A fitted model's guesses for real and hypothetical materials:

According to ML-r2SCAN+rVV10 with HSE06 band edges, a substitutional Mg impurity at the La site in tetragonal LaPSe$_4$ (space group I4$_1$/acd) (remark: further charges may be stable) has an acceptor ionization energy (0/1-) of 0.67 eV.
According to ML-r2SCAN with HSE06 band edges, a substitutional N impurity at the S site in tetragonal AgInS$_2$ (space group I$\bar{4}$2d) (remark: further charges may be stable) has an acceptor ionization energy (0/1-) of 0.68 eV.
At the ML-r2SCAN with HSE06 band edges level, a substitutional Al impurity at the Ge site in tetragonal ordered Ge$_{0.25}$Si$_{0.75}$ (space group P$\bar{4}$m2) (remark: further charges may be stable) shows an acceptor ionization energy (0/1-) of 0.02 eV.
According to ML-HSE06, interstitial Ga in α-MnGa$_2$S$_4$ (remark: further charges may be stable) has an acceptor ionization energy (0/1-) of 2.32 eV.
According to ML-HSE06, Ni on Mg's site in MgAl2O4 (space group P213) (remark: further charges may be stable) has an acceptor ionization energy (0/1-) of 5.62 eV.
At the ML-r2SCAN with HSE06 band edges level, antisite Pt on the Ge sublattice in monoclinic Ca$_{10}$Ge$_5$Te$_2$Pt$_3$O$_{30}$ (space group P2) (remark: further charges may be stable) shows an acceptor ionization energy (0/1-) of 1.91 eV.
At the ML-r2SCAN with HSE06 band edges level, a substitutional Li impurity at the Mg site in orthorhombic HgMg$_2$S$_3$ (space group Fdd2) (remark: further charges may be stable) shows an acceptor ionization energy (0/1-) of 0.69 eV.
At the ML-r2SCAN+rVV10 with HSE06 band edges level, a substitutional N impurity at the S site in monoclinic AgInTeS (space group Cc) (remark: further charges may be stable) shows an acceptor ionization energy (0/1-) of 0.16 eV.
At the ML-HSE06 level, a substitutional Sn impurity at the Bi site in rhombohedral Bi$_2$Te$_2$S (space group R3m) (remark: further charges may be stable) shows an acceptor ionization energy (0/1-) of 0.26 eV.
At the ML-r2SCAN with HSE06 band edges level, P on O's site in SrGeTeO6 (space group P312) (remark: further charges may be stable) shows an acceptor ionization energy (0/1-) of 3.87 eV.
According to ML-HSE06, a substitutional In impurity at the Cd site in cubic ordered Cd$_{0.25}$Zn$_{0.75}$Te (space group P$\bar{4}$3m) (remark: further charges may be stable) has an acceptor ionization energy (0/1-) of 2.00 eV.
At the ML-r2SCAN+rVV10 with HSE06 band edges level, interstitial Sb in hexagonal SrAgSb (space group P6$_3$/mmc) (remark: further charges may be stable) shows an acceptor ionization energy (0/1-) of 0.00 eV.